Neural-network predictions for known or invented materials (not calculations)

Q: What does ML-DFT (r2SCAN) give for PrBi$_2$O$_4$Cl (001) (P4/mmm) (remark: 4f levels left out)?
A: The ionization energy is 6.96 eV.

Q: What does ML-hybrid DFT (HSE06) give for Al$_\text{Mg}$ in Mg$_2$SiS$_4$ (Pnma) (remark: further charges may be stable)?
A: The transition level above valence band (+1/0) is 3.43 eV.

Q: What does ML-DFT (r2SCAN) give for CW$_2$ (21-31) (P-3m1)?
A: The work function is 4.43 eV.

Q: What does ML-DFT (r2SCAN) give for Mg$_2$Rh$_3$Ga$_2$ (C2/m)?
A: The predicted band gap is 0.00 eV.

Q: What does ML-DFT (r2SCAN) give for CsNaI2O8 (Cm)?
A: The electronic permittivity is 2.64.

Q: What does ML-r²SCAN+rVV10 give for the (100) surface of La6Ti2Ag2Te7 (I4/mmm)?
A: The work function is 3.26 eV.

Task: estimate the ML-hybrid DFT (HSE06) result for Sb$_\text{Ge}$ in La$_3$CuGeSe$_7$ (P6$_3$) (remark: further charges may be stable).
Answer: transition level above valence band (0/-1) 1.45 eV

Q: What does ML-HSE06 with spin–orbit coupling give for the Zn$_x$Cd$_{1-x}$Se (x = 0.4375)–Zn$_{0.875}$Cd$_{0.125}$S$_{0.5}$Te$_{0.5}$ heterointerface (substrate: InP(001)) (remark: this method failed a lab check)?
A: The electron barrier from the first layer into the second is 0.72 eV.